cubic Cs3AsS3(210) [#198], from the bulk band edges by ML-r2SCAN+rVV10 => E_vac − E_VBM 3.87 eV